Learned estimates of DFT results for possibly hypothetical materials

ML-r²SCAN+rVV10 predicts that glassy Si–Nb–La–O (13.6 at.% Si, 12 at.% Nb, 6.8 at.% La and 67.5 at.% O) (remark: a learned potential made the glass) has a density of 4.07 g/cm³.
ML-r²SCAN+rVV10 predicts that glassy GeSbSe (atomic ratio Ge:Sb:Se = 45:15:40) (remark: a learned potential made the glass) has a density of 5.05 g/cm³.
ML-r²SCAN+rVV10 gives glassy Si–Hf–Bi–O (24.5 at.% Si, 5.1 at.% Hf, 4.4 at.% Bi and 65.9 at.% O) (remark: a learned potential made the glass) a density of 3.96 g/cm³.
ML-r²SCAN+rVV10 gives amorphous Ni66Bi34 oxide (remark: a learned potential made the glass) a density of 7.44 g/cm³.
ML-r²SCAN+rVV10 gives glassy Si–Zr–O–N (32 at.% Si, 4.4 at.% Zr, 45.2 at.% O and 18.4 at.% N) (remark: a learned potential made the glass) a density of 2.86 g/cm³.
ML-r²SCAN+rVV10 gives amorphous Hf41Zn34As25 oxide (remark: a learned potential made the glass) a density of 6.97 g/cm³.
ML-r2SCAN predicts that melt-quenched amorphous FeCoAlB (atomic ratio Fe:Co:Al:B = 35:28:24:13) (remark: a learned potential made the glass) has a density of 6.47 g/cm³.
ML-r²SCAN+rVV10 predicts that amorphous Zn67Si14Ge12Ti7 oxide (remark: a learned potential made the glass) has a density of 4.76 g/cm³.